Machine-learning estimates, not calculations

We ran estimated r²SCAN+rVV10 on P63/mcm Sc5Ge3(0001) on Fm-3m Al(100) and found that its interfacial work of separation is 2.3 J/m^2.